La2Rh3Ga2 [Cmcm] by ML-r2SCAN meta-GGA => elastic constant (C44) 24.0 GPa
Lu3BS6 [I4/m] by ML-r2SCAN meta-GGA => r2SCAN gap without the coupling 1.82 eV